formula & theory & remark & conduction-band offset (second layer minus the first layer) [eV] \\
\hline
Si$_{0.8125}$Ge$_{0.09375}$Sn$_{0.09375}$/In$_{0.0625}$Ga$_{0.9375}$As$_{0.9375}$P$_{0.0625}$ heterojunction (substrate: Ge(001)) & ML-HSE06+SOC & this method failed a lab check & 0.35 \\